compound, symmetry, case, method, remark, result
Sr4Ta2As4O13, #139, (210) surface, ML-DFT (r2SCAN), -, electron work function 3.18 eV
La8RhIr3Pt3, #166, -, ML-DFT (r2SCAN), -, formation energy -0.95 eV/atom
RbMnCu3Ge2S2, #164, -, ML-GW (G0W0 from HSE06), -, estimated energy gap 0.66 eV
Pd2PtIn2Te, P63/mmc, "neutral Pt vacancy, Pt-rich", ML-r²SCAN+rVV10, -, energy of formation 1.04 eV
K2Be(SO4)2·2H2O, #14, -, ML-hybrid DFT (HSE06), -, estimated energy gap 7.56 eV
Nb3Fe, Pm-3n, "Fe and Nb on each other's sites, charge: 0", ML-DFT (r2SCAN), -, formation energy of a close antisite pair 0.61 eV
ScRe2 on 4H-SiC(000-1), -, -, ML-DFT (r2SCAN), -, specific interfacial energy 0.99 J m-2
Hf8Ga2Cu2NiRh4, #31, -, ML-DFT (r2SCAN), -, elastic shear modulus 55 GPa
P63mc AlN(10-10) on F-43m BiP(100), -, -, ML-r²SCAN+rVV10, this method failed a lab check, work per unit area to separate the interface into two free surfaces 1.16 J m-2
amorphous Ge25As21Te24S30, -, -, ML-hybrid DFT (HSE06), a learned potential made the glass, estimated band gap Eg excluding band-tail states 1.78 eV
LuMgSn2, #225, -, ML-DFT (r2SCAN), -, resistivity ρ at 300 K 19.6 μΩ·cm
Nb2AlC(0001) [P63/mmc]/ZrSiSe(001) [P4/nmm], -, -, ML-r²SCAN+rVV10, this method failed a lab check, work per unit area to separate the interface into two free surfaces 2.52 J m-2
V2F9, #14, -, ML-r²SCAN+rVV10, -, electron effective mass m* 27.0 m_0
LaNiIrAs2, #129, (112) surface, ML-RPBE, -, DFT-RPBE CO adsorption energy -1.44 eV
amorphous Hf61Fe39 oxynitride with 11% N, -, -, ML-r²SCAN+rVV10, a learned potential made the glass, modulus of elasticity in tension 134 GPa
Y8AlN7, I-42m, -, ML-DFT (r2SCAN), -, direction-averaged coefficient of linear thermal expansion (CLTE) at 300 K 7.6 ppm/K
Sr(111)/Hf-terminated orthorhombic perovskite-type SrHfO3(101) stack, -, -, ML-r²SCAN+rVV10 with HSE06 band edges, -, n-type Schottky barrier height 0.85 eV
amorphous Ti45Al40Si15 oxide, -, -, ML-DFT (r2SCAN), a learned potential made the glass, energy of formation -3.02 eV/atom
Tl(0001)/scheelite-type CaWO4(001) stack, -, -, ML-r²SCAN+rVV10 with HSE06 band edges, -, n-type Schottky barrier height 0.81 eV
ZnAl2Te4, #82, tellurium antisite on the zinc site, ML-DD-RSH-CAM, further charges may be stable, (+1/0) defect level above the top of the valence band 0.66 eV
CaGe2O5(10-1) [P-1] deposited on In2O3(0001) [R-3c], -, -, ML-r²SCAN+rVV10 with HSE06 band edges, -, VBO (CaGe2O5 − In2O3) 0.00 eV
LiTl(HF2)2, #97, -, ML-DFT (r2SCAN), -, effective mass of holes 1.26 m_0
Sr3B2As4, #15, native boron interstitial, ML-hybrid DFT (HSE06), further charges may be stable, (+1/0) defect level above the top of the valence band 0.61 eV
Ba6SbP3, #11, -, ML-r²SCAN+rVV10, without LO-TO splitting, highest Γ-point phonon frequency 240 1/cm
amorphous Si0.84Ca0.16O0.863N0.651, -, -, ML-DFT (r2SCAN), a learned potential made the glass, static dielectric constant ε0 7.5
ScPb on amorphous HfSiO4, -, -, ML-DFT (r2SCAN), a learned potential made the glass; this method failed a lab check, metal gate effective work function 3.76 eV
Mg2(BO3)Br, #62, lanthanum replacing bromine, ML-r²SCAN with HSE06 band edges, further charges may be stable, (+1/0) defect level above the top of the valence band 4.15 eV
VAs2O7, #4, "neutral missing oxygen atom, O-rich limit", ML-r²SCAN+U, -, energy of formation 1.66 eV
SrS2(112) [I4/mcm] deposited on ThOTe(001) [P4/nmm], -, -, ML-r²SCAN+rVV10 with HSE06 band edges, -, VBO (SrS2 − ThOTe) 0.46 eV
Mg2TeSe, #122, bromine replacing selenium, ML-hybrid DFT (HSE06), further charges may be stable, acceptor ionization energy (0/−1) 3.22 eV
Ba3SrSc2Ta2O12, #132, -, ML-DFT (r2SCAN), -, effective mass of holes 2.32 m_0
Cu2B2SeS3, #5, nitrogen replacing sulfur, ML-hybrid DFT (HSE06), further charges may be stable, acceptor ionization energy (0/−1) 0.12 eV